Surrogate-model predictions

crystal  space group  case  functional  remark  result
anatase TiO2  -  complex of substitutional barium on the titanium sublattice and sulfur at an oxygen site  ML-predicted HSE06  shallow levels aren't counted  transition level for +6/+4 relative to the VBM 1.44 eV
beta-Ga2O3  C2/m  complex of a Se atom occupying an O site and a F interstitial  ML-estimated HSE06  shallow levels aren't counted  ε(+3/+1) referenced to the valence band edge 1.11 eV